formula; symmetry; method; lateral contraction ratio ν
MnSi (manganese silicide); P2₁3, cubic; ML-DFT-r2SCAN; 0.25